Surrogate-model predictions

formula & method & remark & work of separation [J/m²] \\
\hline
film of hexagonal Nb3S4(10-10) on body-centered cubic Na(110) & ML-predicted r²SCAN+rVV10 & - & 1.19 \\
film of CuAu-type NbIr(101) on tetragonal Nb4O5(100) & ML-predicted r²SCAN+rVV10 & - & 4.17 \\
film of cubic ScSe(100) on tetragonal BaSrTi2O6(110) [perovskite (100)] & ML-predicted r²SCAN+rVV10 & this method failed a lab check: work of separation & 2.16 \\
Cmcm HfGe2(010) on P63/mmc Sr(10-10) & ML-predicted r²SCAN+rVV10 & - & 2.15 \\
film of cubic HfW2(110) on rhombohedral Ni3Se2(01-12) & ML-predicted r²SCAN+rVV10 & - & 3.81 \\
film of orthorhombic Mo2C(010) on PuBr3-type DyCl3(010) & ML-predicted r²SCAN+rVV10 & this method failed a lab check: work of separation & 1 \\
Sc(0001) in contact with ReO3(110) & ML-predicted r²SCAN+rVV10 & this method has passed no lab check, and failed one on pairs that react & 4.08 \\
I-42d ZnSnP2(110) on Cc Ga2Se3(010) & ML-predicted r²SCAN+rVV10 & - & 1.41 \\